Estimated by a model fitted to DFT

{"compound": "wurtzite GaN", "space_group": "P63mc", "system": "F on N's site next to Zr on Ga's site", "method": "ML-predicted HSE06", "binding energy (positive if they attract) (F_N(+2) + Zr_Ga(+1) → F_N–Zr_Ga(+3)) [eV]": -1.03}
{"compound": "monoclinic gallium(III) oxide", "system": "carbon–rhenium complex (Cᵢ–Re(Ga))", "method": "ML-predicted HSE06", "binding energy (positive if they attract) (Re_Ga(0) + C_i(0) → Re_Ga–C_i(0)) [eV]": 0.96}
{"compound": "baddeleyite-type hafnia", "system": "lutetium–carbon complex (Lu(Hf)–C(Hf))", "method": "ML-HSE06", "binding energy (positive if they attract) (C_Hf(0) + Lu_Hf(-1) → C_Hf–Lu_Hf(-1)) [eV]": 0.48}
{"compound": "4H-SiC", "space_group": "P63mc", "system": "Cl on C's site next to O on Si's site", "method": "estimated HSE06", "binding energy (positive if they attract) (Cl_C(-1) + O_Si(0) → Cl_C–O_Si(-1)) [eV]": 4.23}